Machine-learning estimates, not calculations

| compound | symmetry | system | theory | result |
|---|---|---|---|---|
| ferroelectric orthorhombic HfO2 | - | C on O's site next to Na on Hf's site | ML-estimated HSE06 | binding energy of the complex formed via C_O(+3) + Na_Hf(-3) → C_O–Na_Hf(0) 2.83 eV |
| α-Al2O3 | R-3c | Mn_Al-Sr_Al complex | surrogate HSE06 | binding energy for Mn_Al(+1) + Sr_Al(0) → Mn_Al–Sr_Al(+1) 1.06 eV |
| Si-I | - | nearest-neighbor pair of a Mn atom at an interstitial site and Cl replacing a Si atom | ML-HSE06 | charge-neutral pair binding energy 1.85 eV |
| wurtzite AlN | - | Ca on Al's site next to Re on Al's site | ML-predicted HSE06 | pair binding energy at total charge +1 1.16 eV |
| beta-Ga2O3 | C2/m | nearest-neighbor pair of interstitial Li and B at a Ga site | estimated HSE06 | charge-conserving binding energy for B_Ga(+1) + Li_i(+1) → B_Ga–Li_i(+2) 0.16 eV |
| 3C-SiC | - | single Te atom replacing C as a nearest neighbour of the N-on-C substitution | surrogate HSE06 | stabilization energy of the pair in N_C(+1) + Te_C(+2) → N_C–Te_C(+3) -0.75 eV |
| monoclinic ZrO2 | - | N_i interstitial beside an extra, interstitial N atom | ML-estimated HSE06 | binding energy of the neutral pair 2.07 eV |
| Hf0.5Zr0.5O2 in hafnia's polar orthorhombic form, with Hf and Zr in alternate (001) planes | - | single O vacancy adjacent to the Li_i defect | estimated HSE06 | binding energy of the 0 complex 0.98 eV |
| hafnon (HfSiO4) | - | W occupying one Hf site with Mg occupying one Hf site as its nearest neighbour | surrogate HSE06 | binding energy (positive if they attract) (between neutral defects) 5.95 eV |